Formula, Space group, Theory, E_vac − E_VBM [eV]
Ba2ZrO4(001), "I4/mmm, no. 139", ML-r2SCAN meta-GGA, 3.89